README: all listed values are machine-learned estimates of what the stated method would give and should not be cited as calculations or measurements. Some random noise has been added.

Estimated relaxed work of adhesion for the rhodium(001)/indium oxide (110) (bixbyite structure) stack with P at an areal density of 11.7 nm^-2 between the layers (remark: this method failed a lab check: a work of adhesion's change between two substrates) (ML-r2SCAN+rVV10): 1.4 J m-2.
The table lists the ML-hybrid DFT (HSE06) association energy (neutral pair from neutral constituents, energy released on pairing) for a complex of an Au interstitial and a Mn interstitial in zinc-blende Si0.5Ge0.5 (ordered alloy phase) as 1.2 eV.
For the interfacial work of separation (both surfaces relaxed, impurity retained by the one that binds it more strongly) of yttrium monosilicide (010) (CrB structure) coated with magnesium(0001), with Ti at a dose of 9.2e14 cm^-2 at the boundary (remark: this method has passed no lab check, and failed one on pairs that react), ML-r2SCAN+rVV10 yields 2.4 J m-2.
System: a defect pair of zinc at an interstitial site and a substitutional niobium dopant in Ge; functional: ML-hybrid DFT (HSE06); pair binding energy (neutral pair from neutral constituents, isolated defects minus complex): 1.4 eV.
